compound; space group; method; interband part of Im ε(ω) at a photon energy of 1.5 eV
AcGe3; P4/mbm, No. 127; ML-r²SCAN; 28.2
SInAl; P-6m2, No. 187; ML-r²SCAN; 16.5
La2Sc4Si12Pt15; P3m1, No. 156; ML-r²SCAN; 18.8
Zr2NiAg; Fm-3m; ML-r²SCAN; 13.7
CaPt2CuGa4; R-3m, No. 166; ML-r²SCAN; 18.8
ThMn2Ir9; P4/mmm, No. 123; ML-r²SCAN; 41.6
InCoSn3; Cmmm, No. 65; ML-r²SCAN; 30.3
Ti2NCoIr2Ga2; P-4m2, No. 115; ML-r²SCAN; 18.7
Rh4GeAsS2; P2/m, No. 10; ML-r2SCAN+rVV10; 20.6
La2RuPt3P4; P-4m2, No. 115; ML-r²SCAN; 18.6
ScTi4AlIn5; Fmm2, No. 42; ML-r²SCAN; 25.7
VNi6Ga; P4/mmm, No. 123; ML-r²SCAN; 65
CoRhZn2; I4/mmm, No. 139; ML-r²SCAN; 27.1
Hf2IrAg; Pmma, No. 51; ML-r²SCAN; 24.4
NbGaTeSe; Imm2, No. 44; ML-r²SCAN; 10.4
CuNiSe2; P-3m1; ML-r²SCAN; 23.7